Neural-network predictions for materials that may not exist (not calculations)

With ML-r²SCAN+U, we obtain for VAl2La3O9 (C2/m, no. 12) a hole mass of 11.9 m_e.

Calculations on Li3Y2P3O12 (R-3, no. 148) with ML-r2SCAN yield a hole mass of 10.1 m_e.

Calculations on TiPbO3 (Amm2, no. 38) with ML-r2SCAN yield a hole mass of 0.63 m_e.

Calculations on NiZnBaF7 (P21/c, no. 14) with ML-r2SCAN yield a hole mass of 8.0 m_e.

With ML-r2SCAN, we obtain for PtCeRa2O6 (Fm-3m, no. 225) a hole mass of 2.31 m_e.

With ML-r²SCAN+rVV10, we obtain for Co3Ho3RbCs2Se9 (Cmcm, no. 63) a hole mass of 2.70 m_e.

With ML-r²SCAN+rVV10, we obtain for Rh2S2BrCl (Cm, no. 8) a hole mass of 1.62 m_e.

With ML-r2SCAN, we obtain for FeCoO3 (R-3, no. 148) a hole mass of 4.4 m_e.